## monolayer phosphorene supported on Co(0001)
ML-r2SCAN+rVV10 results
energy per unit area to separate the interface into unrelaxed slabs: 3.27 J m⁻²

## LaTe(100) [Fm-3m]/CdTe(110) [F-43m] stack
ML-r2SCAN+rVV10 with HSE06 band edges results
remark: this method failed a lab check
electron injection barrier: 0.03 eV

## Hf3Pd (Pm-3m), Hf migration by the vacancy mechanism, path: the easiest
ML-r2SCAN on a learned potential's paths results
diffusion energy barrier: 0.67 eV

## monolayer MoSSe (S side down) on V(110)
ML-r2SCAN+rVV10 with HSE06 band edges results
remark: this method failed a lab check
electron injection barrier: 0.77 eV

## Ru3Pt gate on a-HfSiO4
ML-r2SCAN results
remark: a learned potential made the glass; this method failed a lab check
effective work function: 4.87 eV

## Sr2Ir2Sn (C2/c)
ML-r2SCAN results
predicted band-gap energy: 0.00 eV

## PbNbO3F (I4/m)
ML-r2SCAN results
E_form: -2.56 eV/atom

## PbTa gate on a-HfSiO4
ML-r2SCAN results
remark: a learned potential made the glass; this method failed a lab check
effective work function: 4.41 eV

## BaIrO5 (P-1), Ba vacancy, in the growth that favours it most
ML-r2SCAN with HSE06 band edges results
remark: further charges may be stable
E_form (E_F at midgap): 3.09 eV

## glassy Si10Te85S5 (at.%)
ML-r2SCAN+D3 results
remark: a learned potential made the glass
ΔE_f: 0.06 eV/atom

## Pd(111) on SrHfO3(001) (orthorhombic perovskite structure)
ML-r2SCAN+rVV10 results
remark: this method failed a lab check
work of separation W_sep: 1.41 J m⁻²

## W5IrC4 (P-6m2)
ML-rev-vdW-DF2 results
E_form: -0.17 eV/atom